ML-RPBE gives the (210) face of cubic Sc2NiAg (Fm-3m, #225) an E_ads of CH3 (RPBE) of 0.29 eV.
an ML model of the study of adsorption in HSE06 (starting from r²SCAN+rVV10's structures) predicts that the (010) surface of BaZr2Ge2Si (Cmcm) has an energy of adsorption of H2O from the Heyd–Scuseria–Ernzerhof (HSE06) functional of -0.58 eV.